| Compound | Symmetry | Functional | Lowest plasma frequency [eV] |
|---|---|---|---|
| tetragonal SrCaMgSnAu | I4mm | ML-r2SCAN | 2.82 |
| monoclinic Ag2MnV2S6 | C2/m | ML-r²SCAN+rVV10 | 0.16 |
| rhombohedral SrAuTiGa | R-3m | ML-r2SCAN | 1.03 |
| AuSbO | Imma | ML-r2SCAN | 1.36 |
| monoclinic TaAgIn | P2_1/m | ML-r2SCAN | 3.27 |
| tetragonal CaThTe2 | P4/mmm | ML-r²SCAN+rVV10 | 3.91 |
| tetragonal ZrCo4Si6 | I-42m | ML-r2SCAN | 2.14 |
| I2SbPd6 | C2/c | ML-r2SCAN | 1.94 |
| Pd3Ni2RhAs3 | P-62m | ML-r2SCAN | 3.36 |
| orthorhombic Mg16Zr2Ti3Ru18 | Cmmm | ML-r2SCAN | 3.79 |
| tetragonal Mn2GaHg22 | P-4m2 | ML-r2SCAN | 3.85 |
| hexagonal TaZnAu | P-6m2 | ML-r2SCAN | 3.15 |